Machine-learning estimates, not calculations

## rhombohedral lithium tantalate, Sb(i) migration, q=+1
ML-estimated DFT (r2SCAN) results
migration barrier: 1.07 eV

## polar orthorhombic hafnium dioxide, N(i) migration, q=-3
ML-DFT (r2SCAN) results
migration barrier: 1.28 eV

## α-quartz silicon dioxide (P3221, No. 154), tellurium incorporated on the oxygen sublattice neighboring fluorine incorporated on the oxygen sublattice (Te(O)–F(O))
ML-predicted hybrid DFT (HSE06) results
remark: shallow levels aren't counted
E(3+/2+) - E_VBM: 0.12 eV

## α-quartz GeO2 (P3121), Ag on Ge's site next to interstitial H
ML-hybrid DFT (HSE06) results
remark: shallow levels aren't counted
E(-/2-) - E_VBM: 2.89 eV

## wurtzite gallium(III) nitride, tungsten incorporated on the gallium sublattice neighboring sulfur incorporated on the nitrogen sublattice (W(Ga)–S(N))
ML-estimated hybrid DFT (HSE06) results
pairing energy (positive if bound) for (S(N)–W(Ga))^{2+} from S(N)^{+} + W(Ga)^{+}: -0.35 eV

## silicon-I, substitutional gold neighboring substitutional aluminum (Au(Si)–Al(Si))
ML-hybrid DFT (HSE06) results
pairing energy (positive if bound) for (Al(Si)–Au(Si))^{0} from Al(Si)^{-} + Au(Si)^{+}: 1.14 eV

## cuprite dicopper oxide, Te(i) migration, q=+6
ML-hybrid DFT (HSE06) results
migration barrier: 1.94 eV

## zinc-blende gallium(III) phosphide (F-43m, No. 216), sodium incorporated on the gallium sublattice neighboring chlorine incorporated on the phosphorus sublattice (Na(Ga)–Cl(P))
ML-estimated hybrid DFT (HSE06) results
remark: shallow levels aren't counted
E(-/2-) - E_VBM: 2.2 eV

## wurtzite ZnO (P63mc), Lu on Zn's site next to interstitial K
ML-estimated hybrid DFT (HSE06) results
pairing energy (positive if bound) for E_F at the VBM: -0.45 eV

## zinc-blende SiGe (F-43m), Be on Si's site next to interstitial vanadium (V, which isn't a vacancy), an ordered alloy
ML-estimated hybrid DFT (HSE06) results
remark: shallow levels aren't counted
E(+/0) - E_VBM: 0.03 eV

## c-boron nitride, manganese incorporated on the boron sublattice neighboring silver incorporated on the boron sublattice (Mn(B)–Ag(B))
surrogate hybrid DFT (HSE06) results
remark: shallow levels aren't counted
E(2-/3-) - E_VBM: 4.76 eV

## cubic Y2O3 (Ia-3), Ba on Y's site next to interstitial H
ML-predicted hybrid DFT (HSE06) results
remark: shallow levels aren't counted
E(0/2-) - E_VBM: 3.77 eV